Machine-learning estimates, not calculations

Within surrogate r²SCAN+rVV10, PtSn<sub>2</sub>(111) on top of Co<sub>2</sub>FeGa(111) is found to have a work of separation of 2.8 J/m^2. Zr<sub>3</sub>Si(110) on top of Ge(110) was studied in surrogate r²SCAN+rVV10 (remark: this method failed a lab check: work of separation), where its work of separation equals 3.43 J/m^2. LiCl(100) on top of CdBr<sub>2</sub>(0001) [4H polytype] was studied in surrogate r²SCAN+rVV10, where its work of separation equals 0.2 J/m^2. Tm(0001) on top of monoclinic ZrO<sub>2</sub>(110) was studied in surrogate r²SCAN+rVV10 (remark: this method failed a lab check: work of separation), where its work of separation equals 2.21 J/m^2. Nb<sub>5</sub>Te<sub>4</sub>(100) on top of Cr<sub>2</sub>AlC(0001) was studied in surrogate r²SCAN+rVV10, where its work of separation equals 1.56 J/m^2. KLuS<sub>2</sub>(10-14) on top of ZnSe(110) was studied in surrogate r²SCAN+rVV10, where its work of separation equals 0.56 J/m^2. Within surrogate r²SCAN+rVV10, Pm-3m LuMg(110) on Fd-3m LaMg2(100) is found to have a work of separation of 1.87 J/m^2. Within surrogate r²SCAN+rVV10, Ga(010) on a β-gallia-structured Al<sub>2</sub>O<sub>3</sub>(100) substrate (remark: this method failed a lab check: a work of adhesion's change between two substrates) is found to have a work of separation of 0.33 J/m^2. I41/amd YSi2(103) on C2/c Ta2O5(110) was studied in surrogate r²SCAN+rVV10 (remark: this method failed a lab check: work of separation), where its work of separation equals 1.1 J/m^2. Fd-3m TiW(110) [bcc (110)] on Fm-3m CeO2(110) was studied in surrogate r²SCAN+rVV10 (remark: this method failed a lab check: work of separation), where its work of separation equals 2.9 J/m^2. Ag(110) on top of HfRu(110) was studied in surrogate r²SCAN+rVV10, where its work of separation equals 2.95 J/m^2. PtIn<sub>2</sub>(111) on top of Sc<sub>5</sub>Si<sub>3</sub>(0001) was studied in surrogate r²SCAN+rVV10, where its work of separation equals 2.35 J/m^2. Within surrogate r²SCAN+rVV10, TiB<sub>2</sub>(10-11) on top of Ni<sub>2</sub>In<sub>3</sub>(0001) is found to have a work of separation of 1.94 J/m^2. Within surrogate r²SCAN+rVV10, P63/mmc WB2(0001) on Fm-3m MgO(100) (remark: this method failed a lab check: work of separation) is found to have a work of separation of 1.04 J/m^2. Within surrogate r²SCAN+rVV10, SrSn<sub>2</sub>As<sub>2</sub>(0001) on top of LiCl(100) (remark: this method failed a lab check: work of separation) is found to have a work of separation of 0.26 J/m^2. Ce(001) on a Sc<sub>2</sub>O<sub>3</sub>(110) substrate was studied in surrogate r²SCAN+rVV10 (remark: this method failed a lab check: a work of adhesion's change between two substrates), where its work of separation equals 1.41 J/m^2. VB(010) on top of Na(111) was studied in surrogate r²SCAN+rVV10, where its work of separation equals 1.1 J/m^2. Within surrogate r²SCAN+rVV10, R-3m KYS2(0001) on Fdd2 Ag2O3(110) is found to have a work of separation of 0.9 J/m^2. Within surrogate r²SCAN+rVV10, AgInTe<sub>2</sub>(110) on top of ScPdSb(110) is found to have a work of separation of 1.6 J/m^2. Within surrogate r²SCAN+rVV10, Mo<sub>5</sub>Si<sub>3</sub>(100) on top of ZnF<sub>2</sub>(100) (remark: this method failed a lab check: work of separation) is found to have a work of separation of 1.11 J/m^2. SrSnO<sub>3</sub>(010) on top of AlGaAs<sub>2</sub>(100) [zincblende (110)] was studied in surrogate r²SCAN+rVV10, where its work of separation equals 1.95 J/m^2. Within surrogate r²SCAN+rVV10, Ho(10-10) on top of β-W(100) is found to have a work of separation of 3.9 J/m^2. Within surrogate r²SCAN+rVV10, InAs(110) on top of CdSnAs<sub>2</sub>(110) is found to have a work of separation of 1.35 J/m^2. NiSb<sub>2</sub>(010) on top of trigonal SiO<sub>2</sub>(10-10) was studied in surrogate r²SCAN+rVV10 (remark: this method failed a lab check: work of separation), where its work of separation equals 1.58 J/m^2. Within surrogate r²SCAN+rVV10, CaIn<sub>2</sub>P<sub>2</sub>(0001) on top of PtAs<sub>2</sub>(110) is found to have a work of separation of 1.71 J/m^2. Mo(110) on top of In<sub>4</sub>Sn<sub>3</sub>O<sub>12</sub>(001) was studied in surrogate r²SCAN+rVV10 (remark: this method failed a lab check: work of separation), where its work of separation equals 3.06 J/m^2. Within surrogate r²SCAN+rVV10, VNi<sub>3</sub>(112) on top of PbCl<sub>2</sub>(001) (remark: this method failed a lab check: work of separation) is found to have a work of separation of 1.2 J/m^2. Cd(0001) on top of Li<sub>2</sub>ZrF<sub>6</sub>(20-21) was studied in surrogate r²SCAN+rVV10 (remark: this method failed a lab check: work of separation), where its work of separation equals 0.19 J/m^2. CoSn(0001) on top of Ru(10-10) was studied in surrogate r²SCAN+rVV10, where its work of separation equals 4.59 J/m^2. Within surrogate r²SCAN+rVV10, LaPt<sub>2</sub>(111) on top of TmTl(111) is found to have a work of separation of 2.94 J/m^2. Within surrogate r²SCAN+rVV10, β-W(110) on top of SrZrN<sub>2</sub>(10-14) (remark: this method failed a lab check: work of separation) is found to have a work of separation of 2.62 J/m^2. Within surrogate r²SCAN+rVV10, SrIn<sub>2</sub>P<sub>2</sub>(0001) on top of KTbS<sub>2</sub>(0001) is found to have a work of separation of 0.36 J/m^2.